Machine-learning estimates, not calculations

Crystal	Space group	Case	Method	Result
WSe2	P63/mmc	Pd migration by the interstitial mechanism, bulk 2H, charge +2	ML-r2SCAN	activation energy for migration 1.16 eV
Al2O3	C2/m	F in interstitial configuration [+1], θ-phase	ML-estimated r2SCAN	activation energy for migration 1.21 eV
wurtzite BeO	-	Hf(i) carrying total charge +1	surrogate r2SCAN	diffusion barrier 2.02 eV
Ta	Im-3m	F_Ta with a neighbouring V_Ta, bcc	ML-estimated r2SCAN	migration barrier 1.04 eV
AlN	P63mc	diffusing Ni interstitials [+1], wurtzite	ML-estimated HSE06	long-range migration barrier 1.1 eV
ZnO	P63mc	diffusing N interstitials in charge state -1, wurtzite	ML-predicted r2SCAN	migration energy 1.57 eV
3C-SiC	-	Y interstitial [+3]	surrogate r2SCAN	migration barrier 2.87 eV
ZrO2	P21/c	migration of interstitial Se, monoclinic, charge +2	ML-predicted r2SCAN	long-range migration barrier 2.5 eV
In2O3	Ia-3	Ag(i) [+2], bixbyite	ML-estimated HSE06	migration energy 0.74 eV
TiO2	-	diffusing Mn interstitials in charge state +1, rutile	ML-r2SCAN	migration barrier 0.76 eV
YOF	R-3m	migration of interstitial phosphorus, rhombohedral, charge +1	ML-predicted HSE06	hopping barrier for long-range diffusion 1.18 eV
fcc Ni	-	substitutional Cd on the Ni sublattice diffusing with a Ni vacancy	surrogate r2SCAN	kinetic barrier to long-range diffusion 1.34 eV
HfZrO4	Pc	Ta on interstitial sites, q = +2, ordered ferroelectric	ML-predicted r2SCAN	rate-limiting migration barrier 2.27 eV
ZnS	F-43m	Ru on interstitial sites in charge state +2, zinc-blende	ML-estimated HSE06	rate-limiting migration barrier 1.3 eV
monoclinic HfO2	-	Y_Hf–V_Hf pair, q = -5	ML-estimated r2SCAN	migration enthalpy 2.76 eV
Sc2O3	Ia-3	As_O–V_O complex with charge +1, bixbyite	ML-predicted r2SCAN	migration energy 2.61 eV